Provenance: each value below was estimated by a machine-learned model emulating the named method, and none was calculated or measured. Some random noise has been added.

We report the surrogate r²SCAN relaxed work of separation for Ta(110) on MoN(10-10) (δ-MoN structure) with an amount of N equivalent to 1/3 ML where the two meet (remark: not checked against measurements) as 1.7 J/m2.
The surrogate HSE06 value of the full dissociation energy (cost of separating the cluster into a vacancy and individual dopants, all neutral) for a single Te2S2V defect in diamond cubic Si (Fd-3m) is 11.2 eV.
For an extra Hf atom between lattice sites at the interface that SiGe(100) forms with Rh (fcc) (remark: an idealized interface), the bulk-to-interface segregation energy expected from surrogate r²SCAN is -4.5 eV.
[surrogate r²SCAN] The segregation energy (dopant energy at the best interface site minus that inside the semiconductor) for the Mg (hcp)/Si(110) interface with the Cr_i defect (remark: an idealized interface) is -0.9 eV.
For a vacancy of B next to Ag on B's site in h-BN (P63/mmc), we find the surrogate HSE06 binding energy Eb (neutral defects, energy released on pairing) to be 4.25 eV.
Surrogate HSE06 predicts the binding energy Eb for neutral pair from neutral constituents (> 0 is attractive) for the Nb(i)–Pd(Ge) pair in germanium to be 2.1 eV.
The surrogate HSE06 value of the pairing energy (> 0 is attractive) for neutral defects for a tungsten interstitial complexed with a platinum interstitial in zinc-blende Si0.5Ge0.5 (F-43m, chemically ordered alloy) is 0.8 eV.
Method: surrogate r²SCAN; property: interfacial work of separation (both surfaces relaxed, impurity retained by the one that binds it more strongly); structure: HfO2(001) (tetragonal zirconia structure) covered first with Mn at 9.3 atoms per nm² and then with In(101) (remark: not checked against measurements); value: about 0.8 J/m2.
For the relaxed separation work (lower of the values for leaving the impurity on the film or on the substrate) of RuO2(100) (rutile structure) covered first with 4.3e14 atoms/cm² of F and then with Pd(111) (remark: this method has passed no lab check, and failed one on pairs that react), surrogate r2SCAN+rVV10 yields 1.9 J/m2.
The impurity-modified work of separation for Ag(001) on ZrN(001) (rock salt structure) with 12.4 atoms of S per square nanometre between them (remark: this method has passed no lab check, and failed one on pairs that react), according to surrogate r2SCAN+rVV10, is 1.4 J/m2.
